Machine-learning estimates, not calculations

{"formula": "P4/mmm FeNi(001) on Pm-3n Cr3Si(110)", "xc": "ML-estimated r2SCAN+rVV10", "work of separation [J/m²]": 6.09}
{"formula": "P6/mmm MgB2(0001) on P-3c1 Mg4Nb2O9(0001)", "xc": "ML-estimated r2SCAN+rVV10", "remark": "this method failed a lab check: work of separation", "work of separation [J/m²]": 0.68}
{"formula": "Im-3m Na(110) on Pm-3n Nb3Ge(100)", "xc": "ML-estimated r2SCAN+rVV10", "work of separation [J/m²]": 1.24}
{"formula": "Pm-3m TmMg (100)/I41/amd WB (001) stack", "xc": "ML-estimated r2SCAN+rVV10", "work of separation [J/m²]": 3.58}
{"formula": "P213 FeSi (110)/Ama2 Sr2GeSe4 (100) stack", "xc": "ML-estimated r2SCAN+rVV10", "work of separation [J/m²]": 0.89}
{"formula": "Pm-3m LaCd(100) on Fd-3m HfMo2(100)", "xc": "ML-estimated r2SCAN+rVV10", "work of separation [J/m²]": 3.56}
{"formula": "P63/mmc VP (10-10)/Pm-3m Na3OCl (100) stack", "xc": "ML-estimated r2SCAN+rVV10", "remark": "this method failed a lab check: work of separation", "work of separation [J/m²]": 1.12}
{"formula": "P6/mmm YGa2 (10-11)/I4/m Ti5Se4 (100) stack", "xc": "ML-estimated r2SCAN+rVV10", "work of separation [J/m²]": 1.13}
{"formula": "P3121 BeF2 (10-10)/C2/m AlWO4 (20-1) stack", "xc": "ML-estimated r2SCAN+rVV10", "work of separation [J/m²]": 1.16}
{"formula": "film of Ga (010) on orthorhombic perovskite-structured CaTiO3 (100)", "xc": "ML-estimated r2SCAN+rVV10", "remark": "this method failed a lab check: a work of adhesion's change between two substrates", "work of separation [J/m²]": 0.83}
{"formula": "R-3m Sb (0001)/Imm2 Cu2GeTe3 (121) stack", "xc": "ML-estimated r2SCAN+rVV10", "work of separation [J/m²]": 0.39}
{"formula": "P63mc Ru7B3(0001) on Im-3m K(100)", "xc": "ML-estimated r2SCAN+rVV10", "work of separation [J/m²]": 1.55}
{"formula": "Fm-3m TaN (100)/R-3m RbNdSe2 (0001) stack", "xc": "ML-estimated r2SCAN+rVV10", "remark": "this method failed a lab check: work of separation", "work of separation [J/m²]": 0.27}
{"formula": "film of Sn (100) on thortveitite-structured Y2Si2O7 (111)", "xc": "ML-estimated r2SCAN+rVV10", "remark": "this method failed a lab check: a work of adhesion's change between two substrates", "work of separation [J/m²]": 0.54}
{"formula": "Pbcn Mo2C (010)/Fm-3m Al (110) stack", "xc": "ML-estimated r2SCAN+rVV10", "work of separation [J/m²]": 3.96}
{"formula": "P63/mmc MnBi (10-10)/R-3c AlF3 (11-20) stack", "xc": "ML-estimated r2SCAN+rVV10", "remark": "this method failed a lab check: work of separation", "work of separation [J/m²]": 0.37}
{"formula": "P42/mnm CrO2 (110)/F-43m InP (110) stack", "xc": "ML-estimated r2SCAN+rVV10", "remark": "this method failed a lab check: work of separation", "work of separation [J/m²]": 1.02}
{"formula": "P-3m1 Sc2C (0001)/P63/mmc MoTe2 (0001) stack", "xc": "ML-estimated r2SCAN+rVV10", "remark": "this method failed a lab check: work of separation", "work of separation [J/m²]": 1.57}
{"formula": "Pm-3m PdCu3 (110)/Fm-3m Co2FeAl (100) stack", "xc": "ML-estimated r2SCAN+rVV10", "work of separation [J/m²]": 3.3}
{"formula": "Cmcm Nb2B3 (010)/Cmcm SnSe (111) stack", "xc": "ML-estimated r2SCAN+rVV10", "remark": "this method failed a lab check: work of separation", "work of separation [J/m²]": 2.68}
{"formula": "I-42d CuPN2 (101)/P-3m1 BaMg2P2 (10-11) stack", "xc": "ML-estimated r2SCAN+rVV10", "work of separation [J/m²]": 1.99}
{"formula": "I4/mcm Ta2Ni (110)/I4/mmm MoSi2 (001) stack", "xc": "ML-estimated r2SCAN+rVV10", "work of separation [J/m²]": 4.65}
{"formula": "Pnnm Pd2B (010)/I4/mcm Nb5Si3 (110) stack", "xc": "ML-estimated r2SCAN+rVV10", "work of separation [J/m²]": 3.83}
{"formula": "P6222 NbSi2 (0001)/P4/mmm K2PdCl4 (100) stack", "xc": "ML-estimated r2SCAN+rVV10", "remark": "this method failed a lab check: work of separation", "work of separation [J/m²]": 0.82}
{"formula": "Pm-3m VIr3 (100)/Pbca ZnAs (010) stack", "xc": "ML-estimated r2SCAN+rVV10", "remark": "this method failed a lab check: work of separation", "work of separation [J/m²]": 3.02}
{"formula": "P63/mmc Ti (10-10)/Fm-3m Cu (111) stack", "xc": "ML-estimated r2SCAN+rVV10", "work of separation [J/m²]": 3.81}
{"formula": "Pm-3m YZn(110) on Fm-3m Rb2Se(111)", "xc": "ML-estimated r2SCAN+rVV10", "remark": "this method failed a lab check: work of separation", "work of separation [J/m²]": 0.66}
{"formula": "Fddd TiSi2 (001)/Pm-3m CsPbBr3 (100) stack", "xc": "ML-estimated r2SCAN+rVV10", "remark": "this method failed a lab check: work of separation", "work of separation [J/m²]": 1}
{"formula": "Pmc21 ScAlN2 (010) [wurtzite (10-10)]/Pm-3m CsBr (110) stack", "xc": "ML-estimated r2SCAN+rVV10", "work of separation [J/m²]": 0.6}
{"formula": "I4/mmm MoSi2 (101)/R-3 BaSnF6 (11-20) stack", "xc": "ML-estimated r2SCAN+rVV10", "remark": "this method failed a lab check: work of separation", "work of separation [J/m²]": 0.5}
{"formula": "Pm-3m VTc (110)/R-3m Ba3V2O8 (0001) stack", "xc": "ML-estimated r2SCAN+rVV10", "remark": "this method failed a lab check: work of separation", "work of separation [J/m²]": 0.48}
{"formula": "Pm-3n W (111)/R-3m SrSn2As2 (0001) stack", "xc": "ML-estimated r2SCAN+rVV10", "work of separation [J/m²]": 2.73}